# Estimates from a network trained on simulations

Sb5Te15As3Se2 (space group I4/m) was studied in ML-r2SCAN+D4, where its formation energy from the elements equals -0.05 eV/atom.